Rough figures, taken from calculations and perturbed at random

[approximate hybrid DFT (HSE06)] baddeleyite-type hafnium dioxide, S dopant on an O site next to H in an interstitial position (S_O–H_i) (remark: a level of S_O–H_i may be missing): (+/-) transition level above the valence band = 3.75 eV
[approximate DFT (r2SCAN)] WSe2 (space group P63/mmc), Al migration by the interstitial mechanism, bulk 2H, charge +1: ΔE_m for migration in the (0 0 1) plane = 1.62 eV
[approximate hybrid DFT (HSE06)] zinc-blende gallium(III) arsenide (space group F-43m), Si dopant on a Ga site next to a missing As atom (SiGa–VAs) (remark: Si_Ga–v_As can rearrange into a lower defect; v_As can rearrange into a lower defect): association energy for (Si_Ga–V_As) (q = +2) formed from Si_Ga (q = +1) + V_As (q = +1) (> 0 is attractive) = -0.04 eV
[approximate hybrid DFT (HSE06)] bixbyite indium sesquioxide, Ga dopant on an In site next to a N dopant on an O site (GaIn–NO): association energy for (Ga_In–N_O) (q = 0) formed from Ga_In (q = 0) + N_O (q = 0) (> 0 is attractive) = -0.11 eV